Estimated by a model fitted to DFT

{"formula": "Nb5Si3(100) on a Cs2PbCl6(100) substrate", "xc": "surrogate r2SCAN+rVV10", "remark": "this method failed a lab check: work of separation", "work of separation [J/m²]": 1.18}
{"formula": "AgBr(110) on a CaO(100) substrate", "xc": "surrogate r2SCAN+rVV10", "work of separation [J/m²]": 0.65}
{"formula": "Li2S(110) on a Cu3TaSe4(110) substrate", "xc": "surrogate r2SCAN+rVV10", "work of separation [J/m²]": 0.75}
{"formula": "Pm-3n Mo3Ge(100) on Fm-3m ScSe(100)", "xc": "surrogate r2SCAN+rVV10", "work of separation [J/m²]": 1.98}